ML-DFT-PBEsol predicts that SrCuZn4 (P-6m2) has a modulus of rigidity of 35 GPa.
ML-DFT (r2SCAN) predicts that monoclinic Eu(SeO$_{4}$)(OH) (No. 14) has an incompressibility of 66 GPa.
ML-DFT (r2SCAN) predicts that monoclinic Sr$_{2}$HfO$_{4}$ (No. 4) has a direction-averaged coefficient of linear thermal expansion (CLTE) at 300 K of 9 ppm/K.
ML-DFT (r2SCAN) predicts that orthorhombic CaLa$_{8}$Al$_{7}$Ga$_{11}$Ir (No. 24) has a Drude plasma frequency of 2.1 eV.
ML-DFT (r2SCAN) predicts that cubic Ba$_{2}$MgNpO$_{6}$ (No. 225) has an effective hole mass of 14 m_e.
ML-r²SCAN+rVV10 with HSE06 band edges predicts that a hexagonal MoN(10$\bar{1}$0)/orthorhombic Zn$_{2}$SnO$_{4}$(001) [spinel (100)] stack (remark: this method failed a lab check) has a Schottky barrier height for electrons of -0.1 eV.
ML-r²SCAN+rVV10 with HSE06 band edges predicts that an interstitial Li atom in monoclinic Ca$_{2}$GaGeN (No. 11) (growth conditions most conducive to defect formation) (remark: further charges may be stable) has a defect formation energy with E$_{F}$ halfway between the VBM and CBM of 1.2 eV.
ML-DFT (r2SCAN) predicts that the orthorhombic MgSiN$_{2}$(010) surface (No. 33) has a surface energy of 2.1 J m⁻².
ML-DFT-PBEsol gives monoclinic Sr$_{3}$Sn$_{9}$Sb$_{8}$Se$_{8}$ (No. 8) a modulus of rigidity of 17 GPa.
ML-HSE06 + spin-orbit coupling gives the Ga$_{0.25}$In$_{0.75}$P/In$_{0.4375}$Al$_{0.5625}$As$_{0.8125}$P$_{0.1875}$ heterojunction, coherently strained to (001)-oriented GaAs (remark: this method failed a lab check) a hole barrier from In$_{0.75}$Ga$_{0.25}$P into In$_{0.4375}$Al$_{0.5625}$As$_{0.8125}$P$_{0.1875}$ of -0.1 eV.
ML-DFT (r2SCAN) gives hexagonal Sm$_{2}$Ti$_{2}$Ge$_{2}$PN (No. 194) a direction-averaged coefficient of linear thermal expansion (CLTE) at 300 K of 10 ppm/K.
ML-r²SCAN+rVV10 predicts that C12H14N10O (P-1) has a modulus of rigidity of 7 GPa.